# Machine-learning estimates for materials that may not exist (not first-principles results)

formula; symmetry; functional; imaginary relative permittivity (2nk) at 633 nm
hexagonal AlIrZr; No. 189; ML-r2SCAN; 20.5
Rh4GaSi3; R3; ML-r2SCAN; 13.5
rhombohedral Ga9Pt2Ba; No. 166; ML-r2SCAN; 33.3
tetragonal Pt3Ru8SnZr; No. 107; ML-r2SCAN; 39.2
orthorhombic AlPtZr; No. 62; ML-r2SCAN; 18.8
monoclinic La6AsTe3S2; No. 12; ML-r²SCAN+rVV10; 2.7
orthorhombic InCu3Hf4; No. 25; ML-r2SCAN; 15.1
tetragonal NiRh3Sc4; No. 123; ML-r2SCAN; 9.3